ZrPd3 on AlN(10-10) by ML-r²SCAN with HSE06 band edges (remark: this method failed a lab check) => electron barrier 2.77 eV
Hf2Si/α-Ga2O3(0001) metal-semiconductor junction by ML-r²SCAN with HSE06 band edges (remark: this method failed a lab check) => electron barrier -0.07 eV
Ge6CO2 (P-31m) by ML-r²SCAN => predicted band gap 0.05 eV
K-doped hcp-Co at 900 K by ML-r²SCAN => free energy of segregation to grain boundaries -1.71 eV
PGe3 (P-4m2), Ge vacancy (V_Ge) diffusion, path: the easiest by ML-r²SCAN on a learned potential's paths => migration barrier 0.41 eV
zirconium hafnium aluminum oxide glass (Zr0.49Hf0.3Al0.21O1.895) by ML-r²SCAN (remark: a learned potential made the glass) => static dielectric constant 19.4
Cs4BaSr3As4O12 (R3) by ML-r²SCAN => electronic permittivity by r2SCAN 3.05
mercurous tungstate (C2/c), (101) surface by ML-r²SCAN => surface energy 0.32 J/m2
S2NbGa (Fm-3m) by ML-r²SCAN => plasma frequency 4.91 eV
cobalt (Im-3m), Cr at infinite dilution by ML-r²SCAN => heat of solution from its element 0.29 eV
F-43m AlAs(110) on Fm-3m BaF2(111) by ML-r²SCAN+rVV10 with HSE06 band edges => valence offset (film less substrate) 5.57 eV
Ir(111) on LiTaO3(10−10) (lithium niobate structure) by ML-r²SCAN+rVV10 with HSE06 band edges => electron barrier 1.98 eV